Task: estimate the ML-r²SCAN result for Sc2Ru6BC (Fm-3m, No. 225).
Answer: lowest plasmon frequency 12.1 eV

Task: estimate the ML-r²SCAN result for Sr13Ca2ScTiRh (Imma).
Answer: lowest plasmon frequency 6.7 eV

Task: estimate the ML-r²SCAN result for NbMgP (P-62m, No. 189).
Answer: lowest plasmon frequency 19.5 eV

Q: What does ML-r²SCAN give for Sc3Pa2Be26V3Mo3 (P3, No. 143)?
A: The lowest plasmon frequency is 18.2 eV.